Task: estimate the ML-r²SCAN result for Be₂V₂O₇ [P1̄].
Answer: energy spacing of the two uppermost valence bands 0.023 eV

Task: estimate the ML-r²SCAN result for HfZrAu [I4mm].
Answer: ε″ (interband, 0.5 eV) 36.5

Q: What does ML-r²SCAN give for Y₆ScB₅W₂O₂₄ [P1] (at 300 K)?
A: The median mean free path of heat-carrying phonons is 28.5 nm.

Task: estimate the ML-r2SCAN+rVV10 result for Ag2BeSiSe4 [I-42m].
Answer: inverse volume compressibility 64 GPa